This document contains no calculations or measurements, only machine-learned estimates of what each named method would give. Some random noise has been added.

What does ML-estimated HSE06 give for the neutral-pair binding energy (positive when the pair is more stable than its separate neutral parts) of SiC (P63mc) with a single As atom replacing Si sitting right next to an extra Li atom between lattice sites? 1.3 eV.
The binding energy (cost of moving the two defects far apart, all species neutral) obtained with ML-estimated HSE06 for substitutional Y on the Ge site as a nearest neighbour of the Ru_i defect in SiGe (F-43m) is about 2.5 eV.
The ML-estimated HSE06 data give the complex binding energy (sum of the two neutral formation energies minus that of the neutral pair) for the 1NN complex of one Zr atom in place of a host In atom with a single Al interstitial in In2O3 as about -1.19 eV.
At the ML-estimated r2SCAN level, the impurity-modified work of separation for Ni(001)/ilmenite-type MgTiO3(10-14) with 12.0 atoms of Cr per square nanometre between film and substrate (remark: not checked against measurements) is 1.4 J/m2.
With the ML-estimated r2SCAN functional, the work of separation (relaxed, with the impurity staying on whichever surface gives the lower energy) for La(111) bonded to W-ended WC(0001) (tungsten carbide structure) with B at 9.1 atoms per nm² in between (remark: not checked against measurements) works out to 3.80 J/m².
The value we adopt for the ML-estimated HSE06 pairing energy (isolated neutral defects minus neutral pair, positive if bound) of the nearest-neighbour pair of one B atom in an interstitial position and one F atom in an interstitial position in Ge is about 1.48 eV.
The pair stabilization energy (energy saved by combining two neutral defects into a neutral complex) obtained with ML-estimated HSE06 for the B interstitial with Bi on the O sublattice as its nearest neighbour in rutile TiO2 is 0.2 eV.
Entry for Cr on the Ge sublattice immediately neighbouring Sn on the Si sublattice in SiGe, ordered as zinc blende (the real alloy is random): ML-estimated HSE06 pair binding energy (energy of the isolated neutral defects minus that of the neutral pair) = 0.4 eV.
According to ML-estimated HSE06, the defect-pair binding energy for the Bi-on-La substitution directly beside the Au_La substitutional defect in hexagonal La2O3 (remark: all defects neutral) equals 3.42 eV.
For the binding energy (neutral pair relative to its separate neutral parts, positive if bound) for a complex of the Bi_As substitutional defect and one Cl atom in an interstitial position at nearest-neighbour separation in In0.5Ga0.5As, with In and Ga in alternate (001) planes (the real alloy is mostly random), the ML-estimated HSE06 value is 0.1 eV.
The ML-estimated HSE06 functional places the binding energy (separated minus paired, all defects neutral) for substitutional P on the Si site with the As_Si substitutional defect as its nearest neighbour in SiGe, ordered as zinc blende (the real alloy is random) at 0.0 eV.
[ML-estimated HSE06] The binding energy (drop in energy from two distant neutral defects to one neutral pair) for the nearest-neighbour pair of Al substituting for La and substitutional N on the O site in hexagonal La2O3 is 0.3 eV.
